* monoclinic Ba$_5$CaTe$_6$ (space group C2/m): ML-r2SCAN+rVV10 and r2SCAN hole-polaron mass m$_{pol}$ 0.86 mₑ
* orthorhombic Mn$_3$Ge$_3$P$_2$N$_4$ (space group Pbcm): ML-r²SCAN hole-polaron mass m$_{pol}$ 1.66 mₑ